Estimates for ideal, clean interfaces

According to ML-predicted r²SCAN+rVV10, Al(111) on GeO2(100) (rutile structure) (remark: this method failed a lab check: a work of adhesion's change between two substrates) has an ideal work of separation of 1.5 J/m².